Surrogate-model predictions

## tetragonal Ni<sub>3</sub>P(100)/cubic CsF(100) stack
ML-estimated r²SCAN+rVV10 results
remark: this method failed a lab check: work of separation
W<sub>sep</sub>: 0.62 J m-2

## F-43m InP(110) on Fm-3m LaP(100)
ML-estimated r²SCAN+rVV10 results
W<sub>sep</sub>: 0.8 J m-2

## Pm-3m YZn(111) on R-3c Cr2O3(0001)
ML-estimated r²SCAN+rVV10 results
remark: this method failed a lab check: work of separation
W<sub>sep</sub>: 4.16 J m-2

## I4/mmm HfH2(112) on Pnna BiTaO4(110)
ML-estimated r²SCAN+rVV10 results
remark: this method failed a lab check: work of separation
W<sub>sep</sub>: 2.47 J m-2

## cubic SrMg(111)/cubic HfB<sub>12</sub>(111) stack
ML-estimated r²SCAN+rVV10 results
W<sub>sep</sub>: 3.02 J m-2

## cubic Na(110)/orthorhombic BaPbO<sub>3</sub>(121) stack
ML-estimated r²SCAN+rVV10 results
remark: this method failed a lab check: work of separation
W<sub>sep</sub>: 2.11 J m-2

## cubic Li<sub>2</sub>AgSb(100)/orthorhombic AgCd<sub>2</sub>GaS<sub>4</sub>(100) stack
ML-estimated r²SCAN+rVV10 results
W<sub>sep</sub>: 1.36 J m-2

## orthorhombic Li<sub>2</sub>PdO<sub>2</sub>(011)/rhombohedral CuGaO<sub>2</sub>(11-20) stack
ML-estimated r²SCAN+rVV10 results
W<sub>sep</sub>: 1.54 J m-2